- monoclinic Ca₈RhSe₂ [C2/m]: ML-r2SCAN heat of formation -0.82 eV per atom
- film of HfIn on zirconia, with 4.5 interfacial O atoms per nm²: ML-r2SCAN (remark: a learned potential made the glass; this method failed a lab check) Φm,eff 3.70 eV
- P312 SrGeTeO₆(112̄2)/R3c BiAlO₃(112̄0) heterojunction: ML-r2SCAN+rVV10 with HSE06 band edges hole barrier from SrGeTeO₆ into BiAlO₃ -1.44 eV
- Nb₈₂P₁₃C₅ glass: ML-r2SCAN (remark: a learned potential made the glass) material density 7.79 g/cc
- CuCd2BSe4 [P-1]: ML-HSE06 high-frequency dielectric constant ε∞ 6.70
- osmium(0001)/strontium hafnate (001) (orthorhombic perovskite type): ML-r2SCAN+rVV10 (remark: this method failed a lab check) ideal work of separation 1.65 J m⁻²
- monoclinic Nb₂O₇Sn₂ [P2/c]: ML-r2SCAN hole mass 1.52 m0
- CsNdP4O12 [P21/c]: ML-r2SCAN+rVV10 heat of formation -2.72 eV per atom
- MoSi₂N₄ monolayer/iridium(100) interface: ML-r2SCAN+rVV10 with HSE06 band edges (remark: this method failed a lab check) electron barrier height 1.28 eV
- Sr₀.₅Pb₀.₅Sn₀.₅Ti₀.₅O₃/Ba₀.₅Sr₀.₅TiO₃, (001) orientation, at the in-plane lattice constant of Sr₀.₅Ca₀.₅Zr₀.₇₅Ti₀.₂₅O₃: an ML model of a dielectric-dependent hybrid with spin–orbit coupling (remark: this method failed a lab check) electron barrier from Sr₀.₅Pb₀.₅Sn₀.₅Ti₀.₅O₃ into Ba₀.₅Sr₀.₅TiO₃ -0.92 eV
- trigonal Se₂TeY₃ [P3̄m1]: ML-r2SCAN+rVV10 heat of formation -1.86 eV per atom
- tetragonal Fe₄HfPd₈ [I4/mmm]: ML-r2SCAN Drude plasma frequency 3.90 eV
- trigonal B₂CaO₁₂S₂Si₂Sr [P3̄m1]: ML-r2SCAN heat of formation -2.50 eV per atom
- Pnma molybdenum trioxide (100)/I4mm BST50(110) [perovskite (100)] heterojunction: ML-r2SCAN+rVV10 with HSE06 band edges hole barrier from MoO₃ into BaSrTi₂O₆ -2.08 eV
- rhombohedral AgF₆Rh [R3̄], (101̄4) face, from the bulk band edges: ML-HSE06 ionization energy 8.75 eV
- SnOIH [Pnma], (110) surface: ML-r2SCAN+rVV10 specific surface energy 0.22 J m⁻²
- rhodium(001)/copper aluminum oxide (011̄2) (delafossite type): ML-r2SCAN+rVV10 with HSE06 band edges electron barrier height 2.07 eV
- Ge₂₅Si₄₀Se₃₅ glass: ML-r2SCAN+rVV10 (remark: a learned potential made the glass) material density 3.84 g/cc
- rhombohedral BiLiS₂ [R3̄m], (101̄4) face: ML-RPBE RPBE ΔE_ads(*H) 0.77 eV
- Fm-3m SrF2(110) on R3m BaTiO3(11-20): ML-r2SCAN+rVV10 (remark: this method failed a lab check) ideal work of separation 0.93 J m⁻²
- Ge₂₀Si₈Se₇₂ glass: ML-r2SCAN+D3 (remark: a learned potential made the glass) formation energy per atom (ΔEf) -0.20 eV per atom
- h-BN monolayer/antimony(011̄2) interface: ML-r2SCAN+rVV10 work of separation without relaxation 0.29 J m⁻²
- Zr [P63/mmc], dilute Pt solute: ML-r2SCAN ΔH_sol (elemental solute reference) -1.28 eV
- cubic AsIn [F4̄3m], substitutional S on the As site: ML-HSE06 (remark: further charges may be stable) donor level (+1/0) above Ev 0.41 eV
- film of Ir₃In on alumina: ML-r2SCAN (remark: a learned potential made the glass) ideal work of separation with unrelaxed surfaces 0.94 J m⁻²
- monoclinic GeO₅Y₂ [C2/c]: ML-r2SCAN (remark: without LO-TO splitting) highest Γ-point phonon frequency 831 1/cm
- bcc Mo, dilute Pt impurity: ML-r2SCAN ΔH_sol (elemental solute reference) 0.33 eV
- Zr6Sc5In4CN2 [I4/mmm]: ML-r2SCAN estimated band gap 0.00 eV
- rhombohedral AgGaO₂ [R3̄m], Ag-on-Ga antisite defect: ML-HSE06 (remark: further charges may be stable) acceptor level (0/-1) above Ev 1.25 eV
- MgAg on 4H-SiC(000-1): ML-r2SCAN interfacial energy per unit area (γ_int) 1.84 J m⁻²
- AlPSb (12.5% Sb)/In₀.₄₃₇₅Ga₀.₅₆₂₅As₀.₄₃₇₅P₀.₅₆₂₅, (110) orientation, at the in-plane lattice constant of GaAs: ML-HSE06 with spin–orbit coupling (remark: this method failed a lab check) hole barrier from AlP₀.₈₇₅Sb₀.₁₂₅ into In₀.₄₃₇₅Ga₀.₅₆₂₅As₀.₄₃₇₅P₀.₅₆₂₅ -0.37 eV
- Ce5Sb3P [P63/mcm]: ML-r2SCAN heat of formation -1.33 eV per atom